{"formula": "rhombohedral platinum molybdenum oxide (Pt3MoO6)", "sg": "R3", "xc": "ML-PBEsol+U", "high-frequency relative permittivity": 16.6}
{"formula": "Ba2CaMn3O9", "sg": "P-1", "xc": "ML-HSE06, on the structure from r²SCAN+U", "high-frequency relative permittivity": 5.32}